Surrogate-model predictions

cubic zirconium dodecaboride (111) on top of trigonal lanthanum oxide (0001) / estimated r²SCAN+rVV10 (remark: this method failed a lab check: work of separation) / separation work 1.9 J m⁻²
L10 platinum manganese (101) on top of cubic zirconia(111) / estimated r²SCAN+rVV10 (remark: this method failed a lab check: work of separation) / separation work 1.2 J m⁻²
Pm-3n V3Sn(110) on Fm-3m Co2MnGe(110) / estimated r²SCAN+rVV10 / separation work 5 J m⁻²
orthorhombic Zr3AlN(001) on top of rocksaline MgMoN2(0001) / estimated r²SCAN+rVV10 (remark: this method failed a lab check: work of separation) / separation work 1.8 J m⁻²
hexagonal tungsten carbide (10-10) on top of hexagonal SrAg5(0001) / estimated r²SCAN+rVV10 / separation work 2.6 J m⁻²
Pm-3m ScRh3(110) on P4132 Mo3Al2C(110) / estimated r²SCAN+rVV10 / separation work 5 J m⁻²
trigonal AgScSe2(0001) on top of trigonal MgBe2N2(0001) / estimated r²SCAN+rVV10 / separation work 0.8 J m⁻²
tetragonal germanium dioxide (110) on top of cubic lead sulfide (100) / estimated r²SCAN+rVV10 / separation work 0.5 J m⁻²
FeB-type zirconium monogermanide (001) on top of tetragonal pentatantalum trisilicide (110) / estimated r²SCAN+rVV10 / separation work 3.8 J m⁻²
Ibam V6Si5(010) on Pm-3m ScRh3(100) / estimated r²SCAN+rVV10 / separation work 5.5 J m⁻²
hexagonal dihafnium sulfide (0001) on top of CsCl-type YbIn(110) / estimated r²SCAN+rVV10 / separation work 2.7 J m⁻²
orthorhombic BaPd(010) on top of zircon-type zirconium silicate (110) / estimated r²SCAN+rVV10 (remark: this method failed a lab check: work of separation) / separation work 0.7 J m⁻²